Formula, Space group, Method, Predicted band gap [eV]
Ba₂La₃YH₁₂F₄, "C2/c, No. 15", ML-HSE06, 3.2